# A fitted model's guesses (not simulated directly)

PtPdLa2 [P-3m1, No. 164]
functional: ML-r²SCAN
interband ε2 (1.5 eV): 16.4

Pt3PdCa2Si4 [P-4m2, No. 115]
functional: ML-r²SCAN
sunlight absorbed by an opaque piece: 33.4 %

V4AsC2S [P-6m2, No. 187]
functional: ML-r²SCAN
Young's modulus: 317 GPa

strontium thorate [R3c, No. 161]
functional: ML-r2SCAN+rVV10 shifted to the HSE06 gap
onset of direct absorption at 10 per μm: 6.39 eV

RhPdNi2Zn2ZrHf2 [R-3m, No. 166]
functional: ML-r²SCAN
largest atomic moment: 0.188 μB

LiAlSb4O8 [P-4b2], at 300 K
functional: ML-r²SCAN
lattice thermal diffusivity: 1.03 mm²/s

Sr3Al2C3N8 [P1]
functional: ML-r²SCAN
predicted gap slope with log volume: -1.02 eV

Mo5Ta4Lu [P4/mmm, No. 123]
functional: ML-r²SCAN
resistivity times mean free path along worst axis: 18.4 ×10⁻¹⁶ Ω m²

Sc2CeVO6 [R3]
functional: ML-r2SCAN+U shifted to the HSE06 gap
refractive index at 589 nm (along c): 2.16

SnRa2Se2S2 [P21/m, No. 11]
functional: ML-r2SCAN+rVV10
widest phonon gap: 94 cm-1

FeVNb2TiSbO11 [C2, No. 5]
functional: ML-r2SCAN+U
zero point energy: 66.0 meV/atom

Ga4Zn3MgCa2 [P-4m2, No. 115]
functional: ML-r²SCAN
wavelength (dip in reflectance): 488 nm